These calculated values have been blurred a little, so none is exact

approximate HSE06 run on m-HfO2, Lu_Hf-V_O pair finished: +1/0 level, VBM-referenced = 3.61 eV
approximate HSE06 run on wurtzite GaN, nearest-neighbour configuration of one S atom in place of a host N atom and the C-on-Ga substitution (remark: the host may rearrange around C_Ga–S_N(0)) finished: ε(+1/0) − E_V = 3.09 eV
approximate HSE06 run on β-Ga2O3, single N atom replacing O directly beside an interstitial H atom (remark: N_O–H_i(+5) may not be converged) finished: position of the +5/+3 level above the VBM = 0.64 eV
approximate HSE06 run on silicon, first-neighbour pair formed by a vacancy on the Si sublattice and the H_i defect finished: transition level above valence band (0/-1) = 0.52 eV
approximate HSE06 run on 2H-AlN, Li on Al's site next to Zn on Al's site finished: ε(+1/0) − E_V = -0.16 eV
approximate HSE06 run on 4H-SiC (space group P63mc), B_C-O_i pair finished: (+1/-1) level measured from the valence band maximum = 1.51 eV
approximate HSE06 run on 2H-MoS2 (space group P63/mmc), nearest-neighbor pair of a vacant S site and Nb in place of one Mo atom finished: E(-1/-2) − E_VBM = 1.41 eV
approximate HSE06 run on alpha-Al2O3 (space group R-3c), first-neighbour pair formed by interstitial H and a vacancy on the O sublattice finished: ε(-1/-3) referenced to the valence band edge = 7.66 eV
approximate HSE06 run on crystalline InGaZnO4, with Ga and Zn ordered in rows, nearest-neighbour pair of a vacancy on the O sublattice and a vacancy left by a missing Zn atom (remark: at or just beyond a band edge in HSE06) finished: transition level above valence band (0/-2) = 3.67 eV
approximate HSE06 run on HfZrO4 (space group Pc), O vacancy directly beside the Ga-on-Hf substitution, an ordered alloy finished: thermodynamic +2/+1 level above the valence band = -0.04 eV
approximate HSE06 run on monoclinic ZrO2, complex of substitutional fluorine on the oxygen sublattice and nitrogen in place of one oxygen atom finished: 0/-1 ionization level above the VBM = 5.34 eV
approximate HSE06 run on α-quartz SiO2, Mg_Si substitutional defect immediately neighbouring interstitial Cu (remark: Mg_Si–Cu_i(+1) can rearrange into a lower defect; Mg_Si–Cu_i(0) can rearrange into a lower defect; Mg_Si–Cu_i can rearrange into a lower defect) finished: transition level above valence band (+1/0) = 0.93 eV